Values estimated by a neural network for materials that may not exist (not calculations)

- amorphous Cu87Al13 oxynitride with 18% N: ML-r²SCAN with HSE06's shift (remark: a learned potential made the glass; this method failed a lab check) n(633 nm) 2.171
- K2BaF4 [I4/mmm], calculated at 300 K: ML-r²SCAN+U lattice contribution to the thermal conductivity with 100 nm grains 1.54 W m⁻¹ K⁻¹
- Mg3AgIr2 [P4/mmm]: ML-r2SCAN meta-GGA volume 15.8 Å3/atom
- NiSi2(110) on PtSb(10-10): ML-r²SCAN+rVV10 Φ(NiSi2) − Φ(PtSb) 0.07 eV
- Mg2NiAl2GeO8 [Pmc21]: ML-r²SCAN+U lowest energy among non-FM spin configurations, referenced to FM -7 meV per magnetic atom
- MgPtCd [P-62m]: ML-r2SCAN meta-GGA DOS at the Fermi level 0.304 per eV per atom
- Tl2HfI2F4 [C2/m]: ML-r²SCAN+rVV10 E_form (SOC) -2.46 eV/atom
- SrNd2Ga2O7 [Cc]: ML-r²SCAN shifted to the HSE06 gap absorption coefficient at 589 nm from direct transitions 0.0 per μm
- BaMgPd2Ga2 [Pm]: ML-r2SCAN meta-GGA rms Fermi velocity ⟨v_F²⟩^(1/2) 5.55 ×10⁵ m/s
- Ba4V4O11 [P21/m]: ML-r²SCAN+U logarithmic derivative of the magnetic moment with respect to volume 0.18
- V5Ti [Cmmm]: ML-r2SCAN meta-GGA minimum unscreened ħω_p over polarizations 4.39 eV
- CsPb(SiS3)F [P-1]: ML-r2SCAN meta-GGA E_coh (SOC) 3.82 eV/atom
- Zn2MnCrO5 [P21/c]: ML-r²SCAN+U maximum local magnetic moment 3.36 μ_B
- Mg2SnGeP4 [I-4], point defect Sn_Mg: ML-HSE06 hybrid DFT (remark: further charges may be stable) transition level ε(1+/0) measured down from the CBM 0.63 eV
- Ni3P(110) on WSe2(0001): ML-r²SCAN+rVV10 interfacial dipole energy 0.55 eV
- Ag2W2O7 [C2/m]: ML-r²SCAN and HSE06 highest polar LO phonon frequency 1012 1/cm